Values estimated by a neural network for possibly hypothetical materials (not first-principles results):

When amorphous Si22S78 is calculated with ML-r2SCAN+D3 (remark: a learned potential made the glass), the predicted band gap (tail states excluded) is 2.9 eV.